- P41212 SiO2(001) on Pa-3 PdAs2(100): ML-r²SCAN+rVV10 (remark: this method failed a lab check) work of separation 1.31 J/m²
- SiAlSnTaOxNy glass (Si:Al:Sn:Ta = 45:29:14:12, O:N = 59:41): ML-r²SCAN with HSE06's shift (remark: a learned potential made the glass; this method failed a lab check) estimated Tauc gap 3.75 eV
- I-42d ZnSnP2 (100) deposited on P2_1/c ZrO2 (110): ML-r²SCAN+rVV10 (remark: this method failed a lab check) work of separation 0.76 J/m²
- monolayer SnSe2 contacted by TiS2: ML-r²SCAN+rVV10 with HSE06 band edges (remark: this method failed a lab check) electron barrier 0.75 eV
- Cs2(B3)Cl in No. 69: ML-DFT-HSE06 estimated band gap 1.48 eV
- GaAs0.625Sb0.375/Al0.625Ga0.375As heterojunction, (001) orientation, at the in-plane lattice constant of GaAs0.875Sb0.125: ML-HSE06 + SOC (remark: this method failed a lab check) hole barrier from the first layer into the second 0.83 eV
- (110) Cs2Ga2Te5Se4 surface in No. 36: ML-r²SCAN+rVV10 ionization energy 4.62 eV
- Ho2NiGe in No. 11, Ni_Ge–Ge_Ni double antisite, charge: 0: ML-DFT-r2SCAN energy to exchange two nearby atoms 1.20 eV
- La5Mg7 in P-1, (12-1) surface: ML-r²SCAN+rVV10 surface energy 0.92 J/m2
- 4H-SiC (000-1) covered by HfW2: ML-r²SCAN with HSE06 band edges (remark: this method failed a lab check) electron barrier 1.53 eV
- Si (100) covered by Pd3P, with La segregation: ML-r²SCAN with HSE06 band edges (remark: this method failed a lab check) electron barrier 0.45 eV
- La2Ti2Co2WS2O18 in No. 60, at 300 K: ML-r²SCAN+U isotopically pure lattice thermal conductivity 1.93 W/(m K)
- AgPS in No. 62, Ru interstitial: an ML model of the study of a defect (r²SCAN, against HSE06's band edges) (remark: further charges may be stable) defect's formation energy in mid-gap, under the growth that favours it 3.56 eV
- Hg0.125Zn0.375Mg0.5S0.4375Se0.5625/Ge on Si0.5Ge0.5(001): ML-HSE06 + SOC (remark: this method failed a lab check) hole barrier from the first layer into the second -1.90 eV
- NaVP2Se6 in No. 5: ML-DFT-HSE06 estimated band gap 1.69 eV
- Ir3V/a-HfSiO4 interface: ML-DFT-r2SCAN (remark: a learned potential made the glass; this method failed a lab check) effective work function 4.83 eV